Q: What does ML-r2SCAN+rVV10 give for the interface between Pt3Sn(111) and TaN-terminated Ta2N(10−11) (remark: this method failed a lab check)?
A: The metal–substrate work of adhesion Wa (not exceeding 2σ_metal) is 2.98 J m⁻².

Q: What does ML-r2SCAN meta-GGA give for La2YSc6In7Pd2 in P2, monoclinic?
A: The R at λ = 450 nm is 48.5 %.

Task: estimate the ML-r2SCAN+rVV10 result for the rubidium lead lutetium chloride RbPbLuCl6 in P-31c, trigonal.
Answer: predicted lowest direct energy gap with spin–orbit effects 4.22 eV

Q: What does ML-r2SCAN+U give for RbNiCoF6 in Imma?
A: The maximum integrated spin magnetization within an atomic sphere is 3.03 μ_B.